At the ML model of a dielectric-dependent hybrid+SOC level, the AgSb0.25Nb0.75O3/NaNbO3 heterojunction grown on YScO3(001) (remark: this method failed a lab check) shows a CBM of the second layer relative to the first layer of 0.20 eV.
According to an ML model of a dielectric-dependent hybrid+SOC, the β-Ga1.25Al0.75O3/β-AlGaO3 heterojunction grown on β-Al0.5Ga1.5O3(010) (remark: this method failed a lab check) has a CBM of the second layer relative to the first layer of 0.32 eV.
According to an ML model of a dielectric-dependent hybrid+SOC, the KNb0.5Ta0.5O3/Ba0.5Pb0.5Zr0.75Ge0.25O3 heterojunction grown on LaScO3(001) (remark: this method failed a lab check) has a CBM of the second layer relative to the first layer of 1.72 eV.
At the ML model of a dielectric-dependent hybrid+SOC level, the KTaO3/LaScO3 heterojunction grown on PbZrO3(001) (remark: this method failed a lab check) shows a CBM of the second layer relative to the first layer of 2.39 eV.
At the ML model of a dielectric-dependent hybrid+SOC level, the LaSc0.75Al0.25O3/SrSn0.25Zr0.75O3 heterojunction grown on SrZr0.5Hf0.5O3(001) (remark: this method failed a lab check) shows a CBM of the second layer relative to the first layer of -0.45 eV.
According to an ML model of a dielectric-dependent hybrid+SOC, the Ag0.5K0.5TaO3/PbTiO3 heterojunction grown on KTaO3(001) (remark: this method failed a lab check) has a CBM of the second layer relative to the first layer of -0.26 eV.
According to an ML model of a dielectric-dependent hybrid+SOC, the LaY0.5Al0.5O3/BaZrO3 heterojunction grown on KTa0.5Nb0.5O3(001) (remark: this method failed a lab check) has a CBM of the second layer relative to the first layer of -1.89 eV.
According to an ML model of a dielectric-dependent hybrid+SOC, the β-Al1.25In0.5Ga0.25O3/β-Ga0.75Al1.25O3 heterojunction grown on β-Al1.25Ga0.75O3(001) (remark: this method failed a lab check) has a CBM of the second layer relative to the first layer of 0.87 eV.